ML-r²SCAN predicts that LaPdIn (space group P-62m) has an interband contribution to ε<sub>2</sub> at 1.5 eV of 22.7.
ML-r²SCAN gives Zr<sub>2</sub>FeB<sub>6</sub> (space group #191) an interband contribution to ε<sub>2</sub> at 1.5 eV of 20.9.
ML-r²SCAN gives Sn<sub>4</sub>Al<sub>3</sub>PdSr<sub>2</sub> (space group #115) an interband contribution to ε<sub>2</sub> at 1.5 eV of 19.4.
ML-r²SCAN predicts that GaMg<sub>2</sub>HfSi (space group #107) has an interband contribution to ε<sub>2</sub> at 1.5 eV of 22.7.
ML-r²SCAN predicts that ordered In<sub>0.5</sub>Al<sub>0.5</sub>Au (space group #47) has an interband contribution to ε<sub>2</sub> at 1.5 eV of 32.0.
ML-r²SCAN gives NiZr<sub>4</sub>Ge (space group #97) an interband contribution to ε<sub>2</sub> at 1.5 eV of 25.7.
ML-r²SCAN gives VFeCr (space group #164) an interband contribution to ε<sub>2</sub> at 1.5 eV of 30.3.
ML-r²SCAN predicts that Sn<sub>8</sub>IrMg<sub>2</sub> (space group #123) has an interband contribution to ε<sub>2</sub> at 1.5 eV of 46.3.
ML-r²SCAN gives In<sub>4</sub>Sc<sub>2</sub>YLa (space group #166) an interband contribution to ε<sub>2</sub> at 1.5 eV of 32.7.
ML-r²SCAN predicts that Ga<sub>2</sub>PtTi (space group #63) has an interband contribution to ε<sub>2</sub> at 1.5 eV of 28.3.
ML-r²SCAN gives Al<sub>9</sub>Rh<sub>2</sub>Y<sub>3</sub> (space group #71) an interband contribution to ε<sub>2</sub> at 1.5 eV of 28.6.
ML-r²SCAN gives Pd6GaSn (space group P4/mmm) an interband contribution to ε<sub>2</sub> at 1.5 eV of 44.3.
ML-r²SCAN predicts that In<sub>3</sub>PdAu<sub>4</sub>Ba<sub>2</sub> (space group #115) has an interband contribution to ε<sub>2</sub> at 1.5 eV of 19.6.
ML-r²SCAN predicts that Ni<sub>2</sub>Zr<sub>2</sub>Y<sub>3</sub> (space group #12) has an interband contribution to ε<sub>2</sub> at 1.5 eV of 25.5.
ML-r²SCAN gives AuPtPdBa (space group #119) an interband contribution to ε<sub>2</sub> at 1.5 eV of 17.3.
ML-r²SCAN gives Ca<sub>8</sub>ZnCu<sub>2</sub>GeIr<sub>3</sub> (space group #1) an interband contribution to ε<sub>2</sub> at 1.5 eV of 17.4.
ML-r²SCAN gives Au<sub>6</sub>YSi<sub>2</sub> (space group #123) an interband contribution to ε<sub>2</sub> at 1.5 eV of 21.4.
ML-r²SCAN gives Ir<sub>3</sub>Cu<sub>17</sub>InZn<sub>24</sub> (space group #71) an interband contribution to ε<sub>2</sub> at 1.5 eV of 25.5.
ML-r²SCAN+rVV10 gives La<sub>4</sub>As<sub>2</sub>P (space group #63) an interband contribution to ε<sub>2</sub> at 1.5 eV of 7.6.
ML-r²SCAN+rVV10 predicts that CuAs (space group Pmma) has an interband contribution to ε<sub>2</sub> at 1.5 eV of 14.7.
ML-r²SCAN gives PdFe<sub>2</sub>Ga<sub>2</sub>Al<sub>3</sub>Mg<sub>3</sub>Li (space group #129) an interband contribution to ε<sub>2</sub> at 1.5 eV of 26.5.
ML-r²SCAN gives Al<sub>6</sub>BiTi<sub>2</sub> (space group #12) an interband contribution to ε<sub>2</sub> at 1.5 eV of 35.4.
ML-r²SCAN predicts that Nb14CuPd (space group Cmmm) has an interband contribution to ε<sub>2</sub> at 1.5 eV of 35.2.
ML-r²SCAN+rVV10 gives PtPb3As (space group P42/mnm) an interband contribution to ε<sub>2</sub> at 1.5 eV of 33.0.